MgFeMnCr3O8 (space group P1, No. 1) / ML-r2SCAN+U / Debye velocity 4.49 km s⁻¹
GdFeHg (space group P-62m) / ML-r2SCAN meta-GGA / Debye velocity 1.90 km s⁻¹
Sr2Ti2Pt3Au (space group P4/nmm) / ML-r2SCAN meta-GGA / Debye velocity 1.98 km s⁻¹
In2SnGeTe3 (space group C2/m, No. 12) / ML-r2SCAN meta-GGA / Debye velocity 1.83 km s⁻¹
La2Mn3ZnSn4Pt3Au11 (space group Cmmm, No. 65) / ML-r2SCAN meta-GGA / Debye velocity 1.65 km s⁻¹
ZrNi7Rh6 (space group R-3m, No. 166) / ML-r2SCAN+rVV10 / Debye velocity 3.42 km s⁻¹
MnSiAsSe (space group I4/m, No. 87) / ML-r2SCAN meta-GGA / Debye velocity 2.33 km s⁻¹
Co6IrZn (space group P4/mmm) / ML-r2SCAN meta-GGA / Debye velocity 3.08 km s⁻¹